{"formula": "β-Al0.25In0.25Ga1.5O3/β-Al1.25In0.5Ga0.25O3 (substrate: β-Al0.5Ga1.5O3(010))", "xc": "an ML model of a dielectric-dependent hybrid+SOC", "remark": "this method failed a lab check", "hole barrier from β-Al0.25In0.25Ga1.5O3 into β-Al1.25In0.5Ga0.25O3 [eV]": 0.15}
{"formula": "Na2Ta2NF15", "sg": "R-3", "xc": "ML-DFT (r2SCAN)", "hole effective mass m_h* [m0]": 48}